Estimates, from a fitted model

For each compound: ML-estimated C11 [gigapascals]; ML-estimated compression modulus [GPa]; ML-estimated volume per atom [Å³]; ML-estimated highest Γ-point phonon frequency [cm⁻¹]
Si3Se5: 20 17 27.2 537
NiPO2: 140 75 11.95 919
Ne0.95H0.05: 3.8 2.2 17.09 1726
PtPdGe: 230 180 14.88 260
BaCsF3: 66 37 23.5 265
P6_3mc GeC: 440 200 11.87 791
CoB2: 420 260 7.46 888
InTl2Mn2ScF12: 100 54 15.44 553
Sn3Nb2MgO9: 130 54 14.73 801
Hf0.82Y0.18O1.909: 370 180 11.93 789
CoRbO3: 56 31 16.46 788
Li3Pt: 67 51 13.97 436
CeNi2B2Zn: 240 140 12.64 670
Ga2AlC5: 190 80 13.30 1566
HfS0.912Se0.048: 240 150 17.67 335
CaKF3: 110 50 16.75 376